Surrogate-model predictions for possibly hypothetical materials (not first-principles results)

1. Ba4BiP2 (I-42d): ML-r2SCAN+rVV10 450 nm reflectance 34.3 %
2. Pt2PdZn4Ga3 (P-4m2): ML-DFT (r2SCAN) 450 nm reflectance 52.7 %
3. Th2RuGa2 (C2/m): ML-DFT (r2SCAN) 450 nm reflectance 52.6 %
4. CaLaIn2Si2 (P-6m2): ML-DFT (r2SCAN) 450 nm reflectance 47.5 %